Crystal, Symmetry, Theory, Predicted band gap [eV]
Sn2Ni4La3, C2/m, ML-DFT (r2SCAN), 0.00